Estimates from a network trained on simulations for known or invented materials (not first-principles results)

Q: What does ML-r2SCAN give for Ce8Hf12S12N7O3 in #10?
A: The reflectance at a wavelength of 550 nm is 39.1 %.

Task: estimate the ML-r²SCAN+rVV10 result for ScReNi in #64.
Answer: reflectance at a wavelength of 550 nm 57.4 %